Estimated by a model fitted to DFT

| Crystal | Space group | System | Method | Migration barrier [eV] |
|---|---|---|---|---|
| Al2O3 | R-3c | C migration by the interstitial mechanism, corundum, charge 0 | estimated hybrid DFT (HSE06) | 2.68 |
| SrTiO3 (strontium titanium oxide) | I4/mcm, no. 140 | Zn_i diffusion, tetragonal, net charge 0 | estimated DFT (r2SCAN) | 1.08 |
| HfO2 | P21/c | Ru migration by the interstitial mechanism, monoclinic, charge +3 | estimated hybrid DFT (HSE06) | 3.48 |
| SiC | P63mc, no. 186 | Mo_i diffusion, 4H, doubly positive | ML-estimated DFT (r2SCAN) | 3.07 |
| SnO2 (tin oxide) | P42/mnm, no. 136 | Co_i diffusion, rutile, singly positive | ML-estimated DFT (r2SCAN) | 0.48 |
| BAs | F-43m | Ta migration by the vacancy mechanism, zinc-blende, on B's site, paired with a vacancy of B, charge -1 | estimated DFT (r2SCAN) | 3.83 |
| ZrSiO4 | I41/amd, no. 141 | Sb_i diffusion, zircon-type, net charge 0 | surrogate hybrid DFT (HSE06) | 0.49 |
| AlN (aluminum nitride) | - | Mn_i diffusion, net charge 0 | estimated DFT (r2SCAN) | 1.23 |
| BN | F-43m, no. 216 | Pt_i diffusion, zinc-blende, net charge 0 | ML-estimated DFT (r2SCAN) | 1.28 |
| InP (indium phosphide) | - | Sr_i diffusion, doubly positive | surrogate DFT (r2SCAN) | 1.36 |
| Cu | - | Cu-vacancy-assisted migration of Cu-site Sb | estimated DFT (r2SCAN) | 0.82 |
| LaAlO3 (lanthanum aluminum oxide) | R-3c, no. 167 | Be_i diffusion, rhombohedral, doubly positive | ML-predicted DFT (r2SCAN) | 1.34 |
| ZnO | P63mc | Co migration by the interstitial mechanism, wurtzite, charge +3 | surrogate DFT (r2SCAN) | 1.29 |
| LiTaO3 | R3c | Co migration by the interstitial mechanism, rhombohedral, charge +2 | ML-estimated DFT (r2SCAN) | 1.94 |
| TaN | P-6m2 | Al migration by the vacancy mechanism, WC-type, on N's site, paired with a vacancy of N | surrogate DFT (r2SCAN) | 5.18 |
| YOF | R-3m, no. 166 | Si_i diffusion, rhombohedral, doubly positive | ML-predicted DFT (r2SCAN) | 1.68 |
| MgO (magnesium oxide) | - | Pt_i diffusion, doubly positive | ML-DFT (r2SCAN) | 1.03 |
| AlAs (aluminum arsenide) | - | S_i diffusion, net charge 0 | ML-predicted DFT (r2SCAN) | 1.08 |
| Si | - | W_i diffusion, singly positive | ML-estimated hybrid DFT (HSE06) | 1.88 |
| CdTe (cadmium telluride) | - | Co_i diffusion, net charge 0 | ML-estimated DFT (r2SCAN) | 0.34 |
| TiSi2 (titanium silicide) | Fddd, no. 70 | Si-vacancy-assisted migration of Si-site F, C54 | ML-DFT (r2SCAN) | 1.05 |
| La2O3 (lanthanum oxide) | P-3m1, no. 164 | Pd_i diffusion, hexagonal, doubly positive | ML-estimated DFT (r2SCAN) | 1.52 |
| TiO2 (titanium oxide) | P42/mnm, no. 136 | Re_i diffusion, rutile, singly positive | ML-predicted DFT (r2SCAN) | 2.19 |
| Ge | - | C_i diffusion, doubly positive | ML-DFT (r2SCAN) | 0.67 |
| ZrO2 (zirconium oxide) | P21/c, no. 14 | Sb_i diffusion, monoclinic, triply positive | ML-DFT (r2SCAN) | 2.41 |
| CaF2 (calcium fluoride) | Fm-3m, no. 225 | Ta_i diffusion, fluorite-type, triply positive | ML-DFT (r2SCAN) | 2.38 |
| SnO (tin oxide) | P4/nmm, no. 129 | S_i diffusion, tetragonal, doubly positive | ML-predicted DFT (r2SCAN) | 1.06 |
| Ga2O3 (gallium oxide) | C2/m, no. 12 | Ba_i diffusion, β-phase, doubly positive | ML-estimated hybrid DFT (HSE06) | 1.23 |
| TiC | Fm-3m | As migration by the vacancy mechanism, rock-salt, on Ti's site, paired with a vacancy of Ti | estimated DFT (r2SCAN) | 4.76 |
| GaSb | F-43m | Zr migration by the interstitial mechanism, zinc-blende, charge +1 | surrogate hybrid DFT (HSE06) | 1.79 |
| ZnTe | F-43m | Cr migration by the interstitial mechanism, zinc-blende, charge +3 | ML-estimated hybrid DFT (HSE06) | 1.14 |
| Cu2O (copper oxide) | Pn-3m, no. 224 | Hf_i diffusion, cuprite, net charge +4 | ML-DFT (r2SCAN) | 1.1 |